Machine-learning estimates, not calculations

Within surrogate r²SCAN+rVV10, PdTe (101̄0) on Os (0001) is found to have a work of separation of 2.6 J/m².

Within surrogate r²SCAN+rVV10, Pm-3m SrHg(110) on Pm-3m Ti3AlN(100) is found to have a work of separation of 1.7 J/m².

Ba₂SnO₄ (001) on VFeSb (100) was studied in surrogate r²SCAN+rVV10, where its work of separation equals 1.49 J/m².

Zr₅Te₆ (101̄1) on Ag₂F (011̄1) was studied in surrogate r²SCAN+rVV10, where its work of separation equals 1.26 J/m².

Within surrogate r²SCAN+rVV10, Cr₂AlC (0001) on ScAl₃ (100) is found to have a work of separation of 4.43 J/m².

Y₃Ge₄ (001) on ScS (100) was studied in surrogate r²SCAN+rVV10, where its work of separation equals 0.94 J/m².

Pm-3m TaIr3(110) on R-3m Ba3P2O8(0001) was studied in surrogate r²SCAN+rVV10 (remark: this method failed a lab check: work of separation), where its work of separation equals 0.89 J/m².

Fm-3m Pt(100) on I41/a SrZnF4(001) was studied in surrogate r²SCAN+rVV10 (remark: this method failed a lab check: work of separation), where its work of separation equals 0.55 J/m².

Bi₂MoO₆ (100) on Ag₂ZnSnS₄ (001) was studied in surrogate r²SCAN+rVV10, where its work of separation equals 0.62 J/m².

WSi₂ (101) on tetragonal MoO₂ (100) was studied in surrogate r²SCAN+rVV10, where its work of separation equals 1.56 J/m².

Within surrogate r²SCAN+rVV10, Bi(0001) on AlN(11−20) (wurtzite structure) (remark: this method failed its lab check) is found to have a work of separation of 0.5 J/m².

Within surrogate r²SCAN+rVV10, Co₂MnSi (111) on ScTe (101̄3) is found to have a work of separation of 3.18 J/m².

Within surrogate r²SCAN+rVV10, NiSb (101̄1) on RuSe₂ (100) (remark: this method failed a lab check: work of separation) is found to have a work of separation of 1.57 J/m².

Within surrogate r²SCAN+rVV10, CoSi (100) on ZrNi₃ (0001) is found to have a work of separation of 4.08 J/m².

Within surrogate r²SCAN+rVV10, PbBrF (001) on InP (100) is found to have a work of separation of 0.48 J/m².

V₃B₄ (001) on Sr₃V₂O₈ (011̄2) was studied in surrogate r²SCAN+rVV10 (remark: this method failed a lab check: work of separation), where its work of separation equals 1.34 J/m².